At the ML-r2SCAN+rVV10 level, C10H9N3O2 (space group P-1) shows a widest phonon gap of 1255 cm-1.
At the ML-r2SCAN meta-GGA level, SnRh$_{12}$Hf$_3$ (space group P4/mmm) shows a resistivity times mean free path along worst axis of 15.2 ×10⁻¹⁶ Ω m².
According to ML-r2SCAN meta-GGA, HfMnCuTe$_4$ (space group Imma) has a formation energy with spin-orbit coupling of -0.59 eV/atom.
At the ML-r2SCAN meta-GGA level, AgW$_2$Ge$_3$ (space group P4mm) shows a rms Fermi velocity of 4.44 ×10⁵ m/s.
At the ML-r2SCAN+rVV10 level, Ca$_4$Se$_7$ (space group P-42m) shows a Young's modulus of 69 GPa.
At the ML-r2SCAN+U+rVV10 level, SbCrI$_6$ (space group C2) shows a density of 5.01 g/cm³.
According to ML-r2SCAN meta-GGA, Fe$_4$GeSi (space group Pnma) has a least unscreened plasma energy over polarisations of 3.21 eV.
At the ML-DD-r2SCANH with spin-orbit coupling level, ZnSeO$_4$ (space group Pna2$_1$) shows an excess of the least direct gap over the band gap by DD-r2SCANH of 0.012 eV.
At the ML-r2SCAN meta-GGA level, Ca6RuPt2 (space group P-62m) shows a resistivity times mean free path along best axis of 32.0 ×10⁻¹⁶ Ω m².
According to ML-r2SCAN meta-GGA, Ir$_2$PdTe$_2$ (space group Ibam) has a permittivity at 633 nm (ε2) of 24.5.
At the ML-r2SCAN meta-GGA level, Cu$_3$CoSc$_2$ (space group R-3m) shows an elastic constant (C11) of 193 GPa.
According to ML-r2SCAN meta-GGA, Ru$_2$ThSi$_2$ (space group R32) has a wavelength (dip in reflectance) of 616 nm.
At the ML-r2SCAN meta-GGA level, NiMg$_3$O$_3$Ge$_2$ (space group P-62m) shows an interband ε2 (1.5 eV) of 8.6.
According to ML-r2SCAN+rVV10, InCdAgS$_3$ (space group C222) has an estimated least direct gap slope with log volume of -1.41 eV.
At the ML-r2SCAN meta-GGA level, LaAgAl5 (space group P4/mmm) shows a bulk over shear modulus of 1.61.
At the ML-r2SCAN meta-GGA level, Cu$_8$ScLa$_2$ (space group P4/mmm) shows an interband ε2 (3 eV) of 10.9.